Surrogate-model predictions

We ran estimated HSE06 on a defect pair of an interstitial vanadium atom and substitutional chlorine in diamond (C) (remark: shallow levels aren't counted) and found that its trap depth E_c − E_t (+2/+1) is 3.51 eV. When a phosphorus–indium defect pair (PO–InSn) in α-SnO is calculated with estimated HSE06 (remark: shallow levels aren't counted), the trap depth E_c − E_t (0/−1) is 0.3 eV. When a potassium–vacancy defect pair (Kᵢ–V_Ga) in ZnGaInO₄ (P2/m, #10) (an ordered alloy) is calculated with surrogate HSE06 (remark: shallow levels aren't counted), the trap depth E_c − E_t (−1/−2) is 1.81 eV. We ran ML-HSE06 on a defect pair of an interstitial vanadium atom and lutetium replacing aluminum in α-Al₂O₃ (R-3c, #167) (remark: shallow levels aren't counted) and found that its trap depth E_c − E_t (−1/−2) is 0.11 eV. We ran surrogate HSE06 on Be on La's site next to Ge on La's site in hexagonal La2O3 (P-3m1) (remark: shallow levels aren't counted) and found that its trap depth E_c − E_t (−4/−5) is 0.01 eV. We ran ML-predicted HSE06 on Fe on Si's site next to interstitial N in β-Si3N4 (P63/m) (remark: shallow levels aren't counted) and found that its trap depth E_c − E_t (−2/−3) is 1.33 eV. We ran ML-estimated HSE06 on a sodium–calcium defect pair (NaAl–CaAl) in wurtzite AlN (P6₃mc, #186) (remark: shallow levels aren't counted) and found that its trap depth E_c − E_t (+1/0) is 5.05 eV. When a vacancy–cobalt defect pair (VSi–CoC) in 4H-SiC (P6₃mc, #186) is calculated with ML-predicted HSE06 (remark: shallow levels aren't counted), the trap depth E_c − E_t (−1/−2) is 0.66 eV. We ran ML-predicted HSE06 on a defect pair of an interstitial vanadium atom and arsenic on the aluminum site in zinc-blende AlAs (F-43m, #216) (remark: shallow levels aren't counted) and found that its trap depth E_c − E_t (+2/+1) is 1.57 eV. When a tungsten–strontium defect pair (WSr–SrTi) in tetragonal TiSrO₃ (I4/mcm, #140) is calculated with estimated HSE06 (remark: shallow levels aren't counted), the trap depth E_c − E_t (−1/−2) is 0.1 eV. When Ta on Zn's site next to a vacancy of Zn in zinc-blende ZnS (F-43m) is calculated with estimated HSE06 (remark: shallow levels aren't counted), the trap depth E_c − E_t (+1/−1) is 2.8 eV.